# Output of a DFT surrogate (not first-principles results)

ML-r²SCAN run on MnCr(PO4)2 (P21/m), (31-1)-oriented surface finished: VBM depth below vacuum = 7.45 eV
ML-r²SCAN run on Sc8PtAu2 (C2/m), neutral Au-site vacancy (VAu), Au-rich regime finished: energy of formation = 3.33 eV
ML-r2SCAN+rVV10 with HSE06 band edges run on Pd(111) on an anatase-type TiO2(101) substrate finished: n-type barrier height = 0.46 eV
ML-HSE06 with spin–orbit coupling run on InGaAs (In content 37.5%)/Zn0.75Cd0.25S0.625Se0.375 interface (substrate: Zn0.6875Cd0.3125Se(001)) (remark: this method failed a lab check) finished: valence band lineup (In0.375Ga0.625As measured from Zn0.75Cd0.25S0.625Se0.375) = 1.09 eV
ML-r2SCAN+rVV10 run on Sb (R-3m), Cu in dilute solid solution finished: ΔH_sol (elemental solute reference) = 1.14 eV
ML-r²SCAN run on NaZr2Mn5P4 (P-4m2), P–Mn exchange defect, charge: 0 finished: formation energy of a close antisite pair = 2.57 eV
ML-r2SCAN+rVV10 with HSE06 band edges run on antimonene monolayer contacted by NbN(100) (remark: this method failed a lab check) finished: n-type barrier height = 0.53 eV
ML-r2SCAN with HSE06's shift run on amorphous As8S61Te31 (remark: a learned potential made the glass; this method failed a lab check) finished: predicted optical band gap (Tauc) = 1.02 eV